IrSi(011) (Pnma) covered by RbN$_3$(001) (I4/mcm)
functional: ML-r2SCAN+rVV10
remark: this method failed a lab check
work of interfacial separation: 0.81 J/m²

Ba$_3$MgTa$_2$O$_9$ (P-3m1), chlorine-on-oxygen substitution (ClO)
functional: ML-HSE06
remark: further charges may be stable
(0/1-) charge transition level above the VBM: 4.85 eV

melt-quenched amorphous zirconium titanium oxide (Zr$_{0.83}$Ti$_{0.17}$O$_2$)
functional: ML-r²SCAN
remark: a learned potential made the glass
static relative permittivity ε$_r$: 24.7

InPS$_3$(110) (I-43m), from the bulk band edges
functional: ML-r2SCAN+rVV10
ionization potential: 6.07 eV

Lu$_2$GeO$_5$ (C2/c), neutral lutetium vacancy (VLu), in the lutetium-rich limit
functional: ML-r²SCAN
formation energy E$_f$: 14.14 eV

Ga$_7$AlP$_8$ (F-43m), beryllium-on-aluminum substitution (BeAl)
functional: ML-r2SCAN with HSE06 band edges
remark: further charges may be stable
(1+/0) charge transition level above the VBM: 0.01 eV

KCdAs (P4/nmm), potassium-on-cadmium antisite defect (KCd), Δμ at the growth limit of lowest defect ΔH$_f$
functional: ML-r2SCAN+rVV10 with HSE06 band edges
remark: further charges may be stable
formation energy with the Fermi level at midgap: 0.92 eV

CuNiTe9Rh2 (Fd-3m), (311) surface
functional: ML-r²SCAN
specific surface energy: 0.45 J/m²

GaP0.1875Sb0.8125/GaAs0.5Sb0.5 on GaP(001)
functional: ML-HSE06 + SOC
remark: this method failed a lab check
valence band offset (GaP$_{0.1875}$Sb$_{0.8125}$ relative to GaAs$_{0.5}$Sb$_{0.5}$): 0.30 eV

Sr$_2$Zr$_3$O$_8$(31-1) (C2/m)
functional: ML-r²SCAN
specific surface energy: 0.86 J/m²

Cu(100) (Fm-3m) covered by Y$_3$Ge$_5$(001) (Fdd2)
functional: ML-r2SCAN+rVV10
remark: this method failed a lab check
work of interfacial separation: 2.47 J/m²

ScPd$_2$Ga–GaN(10-10) interface
functional: ML-r2SCAN with HSE06 band edges
remark: this method failed a lab check
n-SBH: 0.78 eV

GaSb/In$_{0.75}$Al$_{0.25}$As$_{0.875}$Sb$_{0.125}$ interface, coherently strained to (001)-oriented In$_{0.5}$Al$_{0.5}$As
functional: ML-HSE06 + SOC
remark: this method failed a lab check
valence band offset (GaSb relative to In$_{0.75}$Al$_{0.25}$As$_{0.875}$Sb$_{0.125}$): 0.72 eV

AsSbP (P-1)
functional: ML-HSE06
estimated VBM–CBM gap: 0.24 eV

Mg$_4$CuAl (I422)
functional: ML-r²SCAN
formation energy from the elements: -0.03 eV/atom

melt-quenched amorphous AlMgO$_x$ (Al:Mg = 94:6)
functional: ML-r²SCAN
remark: a learned potential made the glass
formation energy: -3.09 eV/atom

InGaO$_3$(0001) (P6$_3$/mmc) covered by CoSi$_2$(110) (Fm-3m)
functional: ML-r2SCAN+rVV10
remark: this method failed a lab check
work of interfacial separation: 1.80 J/m²

melt-quenched amorphous SiBTaO$_x$ (Si:B:Ta = 42:34:24)
functional: ML-r2SCAN+rVV10
remark: a learned potential made the glass
E-modulus: 55 GPa

MnGaBrCl$_4$ (C2/m)
functional: ML-r2SCAN+rVV10
rigidity modulus: 7.8 GPa

hexagonal La3AlScS7 (P63, No. 173), Al and Sc on each other's sites, charge: 0
functional: ML-r²SCAN
formation energy of a close antisite pair: 1.28 eV

amorphous SiO2/HfO2 with an oxide layer of 50% In and 50% P
functional: ML-r²SCAN
remark: a learned potential made the glass; this method failed a lab check; the HfO2 is largely crystalline
shift in threshold voltage: -0.257 V

Tl$_3$BS$_3$ (R-3m)
functional: ML-r²SCAN
estimated VBM–CBM gap: 1.63 eV

BAsO$_4$(100) (I-4)/SrSe(100) (Fm-3m) heterojunction
functional: ML-r2SCAN+rVV10 with HSE06 band edges
valence band offset (BAsO$_4$ relative to SrSe): -5.80 eV

Y$_3$MgO (Pm-3m)
functional: ML-r²SCAN
rigidity modulus: 50 GPa

Al2TaO5 (P-1), (1-12) surface
functional: ML-r²SCAN
specific surface energy: 1.30 J/m²

InAlSb (In content 25%)/InSb interface, coherently strained to (001)-oriented In$_{0.75}$Ga$_{0.25}$Sb
functional: ML-HSE06 + SOC
remark: this method failed a lab check
valence band offset (In$_{0.25}$Al$_{0.75}$Sb relative to InSb): -0.28 eV

Fm-3m SrTe(100) on Pnma SnSe(100)
functional: ML-r2SCAN+rVV10 with HSE06 band edges
valence band offset (SrTe relative to SnSe): -0.21 eV

Sc$_2$O$_2$S (P-3m1)
functional: ML-r²SCAN
formation energy from the elements: -3.33 eV/atom

two-layer FeCl$_2$ slab
functional: ML-r2SCAN+rVV10
remark: this method failed a lab check
interlayer separation energy: 0.207 J/m²

monolayer SnO on 1T-TaS2
functional: ML-r2SCAN+rVV10 with HSE06 band edges
remark: this method failed a lab check
n-SBH: 2.81 eV

Sb$_2$SiSe$_5$ (P2$_1$/c)
functional: ML-r2SCAN+rVV10
remark: without LO-TO splitting
top zone-centre optical mode: 442 1/cm

BaHfN$_2$(112) (P4/nmm), from the bulk band edges
functional: ML-r²SCAN
ionization potential: 2.99 eV